Machine-learning estimates, not calculations

| Compound | Theory | Remark | Ideal work of separation (W_sep) [J/m2] |
|---|---|---|---|
| TaB(010) deposited on V3Si(110) | estimated r2SCAN+rVV10 | - | 5.49 |
| Pt2B(0001) deposited on TmTl(111) | estimated r2SCAN+rVV10 | - | 3.5 |
| Yb(100) deposited on AgScSe2(10-10) | estimated r2SCAN+rVV10 | this method failed a lab check: work of separation | 1.91 |
| Nb2AlC(0001) deposited on MoB2(10-14) | estimated r2SCAN+rVV10 | - | 5.07 |
| Ti3AlN(110) deposited on BaZrO3(110) | estimated r2SCAN+rVV10 | this method failed a lab check: work of separation | 2.41 |
| Fm-3m Ir(110) on P2/c GdTaO4(001) | estimated r2SCAN+rVV10 | this method failed a lab check: work of separation | 1.83 |
| R-3m RbLuSe2(10-11) on R-3m TlBiS2(01-12) | estimated r2SCAN+rVV10 | - | 0.45 |
| LaMg2(100) deposited on PdAs2(110) | estimated r2SCAN+rVV10 | - | 2.95 |
| Na3P(0001) deposited on WS2(0001) | estimated r2SCAN+rVV10 | - | 0.49 |
| Ta2C(0001) deposited on YGa2(10-11) | estimated r2SCAN+rVV10 | - | 3.6 |
| hexagonal Co(0001) deposited on monoclinic BiVO4(11-1) | estimated r2SCAN+rVV10 | this method failed a lab check: work of separation | 1.15 |
| Pm-3n V3Ge(100) on Pna21 ZnGeN2(010) | estimated r2SCAN+rVV10 | this method failed a lab check: work of separation | 2.96 |